TiN(001) on TiAl-ended Ti3AlC(001) (antiperovskite structure); ML-r2SCAN+rVV10 (remark: this method failed a lab check); work of separation W_sep: 2.07 J m-2
TiN(001) on CaMoO4(112) (scheelite structure); ML-r2SCAN+rVV10 (remark: this method failed a lab check); work of separation W_sep: 0.98 J m-2
TiAl(101) on WSi2(101) (molybdenum disilicide structure); ML-r2SCAN+rVV10 (remark: this method failed a lab check); work of separation W_sep: 3.60 J m-2
interface between Bi(0001) and B-type pentoxide-type Ta2O5(100); ML-r2SCAN+rVV10 (remark: this method failed a lab check); work of separation W_sep: 0.33 J m-2